To the reader: each result here is what a machine-learned model estimates the named functional would give, not a calculation or measurement. Some random noise has been added.

Next is the first-neighbour pair formed by the Br_O substitutional defect and B on the Si sublattice in zircon, ZrSiO4, where ML-predicted HSE06 puts the defect-pair binding energy (all species neutral, positive for attraction) at about 7.0 eV.
The entry for substitutional Cd on the Hf site as a nearest neighbour of Te occupying one O site in HfSiO4 records the ML-predicted HSE06 defect-pair binding energy (all species neutral, positive for attraction) as 3.4 eV.
As for N at an interstitial site and Zn at an interstitial site in adjacent positions in the La2O3 lattice, the binding energy (energy released when two neutral defects form a neutral pair) with ML-predicted HSE06 comes out at 4.2 eV.
What does ML-predicted HSE06 give for the pair binding strength (energy by which the neutral pair lies below its separate neutral constituents) of the first-neighbour pair formed by an extra B atom between lattice sites and a single Ni interstitial in Al2O3 (C2/m)? about 1.62 eV.
With exchange and correlation described by ML-predicted HSE06, the defect binding energy (pair and separate parts all uncharged, positive means bound) for a defect pair in SiC (F-43m) with the O_C substitutional defect next to one O atom in an interstitial position is about 4.2 eV.
When interstitial Co paired with Al at an interstitial site at nearest-neighbour distance in bulk 2H-MoS2 is treated with ML-predicted HSE06, the pair binding strength (energy by which the neutral pair lies below its separate neutral constituents) is 1.07 eV.
If you need the binding energy (drop in energy from two distant neutral defects to one neutral pair) for a single Ru interstitial and Zr at an interstitial site on neighbouring sites in MoS2 (P63/mmc), ML-predicted HSE06 gives about 0.8 eV.
For S at a site normally held by O paired with Au substituting for Sn at nearest-neighbour distance in litharge-type SnO, we find the ML-predicted HSE06 association energy (energy released on pairing, with all species neutral) to be 0.78 eV.
At the ML-predicted HSE06 level, the pair binding energy (neutral charge states, negative if unbound) for one Zn atom in an interstitial position in the first coordination shell of the Y-on-Si substitution in Si2N2O is 6.1 eV.
Checked the ML-predicted HSE06 pair binding energy (neutral charge states, negative if unbound) for a pair of adjacent defects in zinc-blende GaAs comprising an interstitial H atom and the O_As substitutional defect and got 1.8 eV.
In the case of the 1NN complex of the Mo-on-Ga substitution with the Ga monovacancy in GaP (F-43m), the pair binding strength (energy by which the neutral pair lies below its separate neutral constituents) from ML-predicted HSE06 is about 1.0 eV.
Turning to ZrSiO4 containing Sc on the Si sublattice and one Bi atom in place of a host Si atom as nearest neighbours, the ML-predicted HSE06 association energy (energy released on pairing, with all species neutral) amounts to about 4.6 eV.
If ML-predicted HSE06 is used for the first-neighbour pair formed by a single Au atom replacing Mo and a single Au adatom in monolayer MoSe2, the resulting pairing energy (isolated neutral defects minus neutral pair, positive if bound) is 1.5 eV.
With exchange and correlation described by ML-predicted HSE06, the pair dissociation energy (energy needed to split the neutral pair into isolated neutral defects) for zinc-blende BAs in which an empty B lattice site has captured Zn at an interstitial site is 5.1 eV.
With ML-predicted HSE06, the binding energy (drop in energy from two distant neutral defects to one neutral pair) for the V_O defect paired with one Te atom in place of a host O atom at nearest-neighbour distance in SnO is about 0.7 eV.
According to ML-predicted HSE06, the pair binding energy (neutral charge states, negative if unbound) for the Ga_Si substitutional defect directly beside Fe at an interstitial site in ZrSiO4 equals about 5.5 eV.
